These calculated values have been blurred a little, so none is exact

Q: What does approximate HSE06 give for a complex of one Zn atom in place of a host Ga atom and a vacancy on the As sublattice at nearest-neighbour separation in In0.5Ga0.5As, with In and Ga in alternate (001) planes (the real alloy is mostly random)?
A: The binding energy (positive if they attract) (Zn_Ga(-1) + v_As(+1) → Zn_Ga–v_As(0)) is 0.46 eV.

Task: estimate the approximate HSE06 result for P at a site normally held by Si directly beside an empty O lattice site in α-quartz SiO2.
Answer: binding energy of the pair in charge state +1 0.27 eV

Task: estimate the approximate HSE06 result for substitutional C on the N site immediately neighbouring substitutional Al on the Si site in beta-Si3N4 in P63/m.
Answer: binding energy with pair and constituents neutral 0.73 eV

Task: estimate the approximate HSE06 result for the Si_La-Sr_La pair in hexagonal La2O3 (remark: the host may rearrange around Si_La–Sr_La(+2)).
Answer: transition level above valence band (+2/+1) 0.63 eV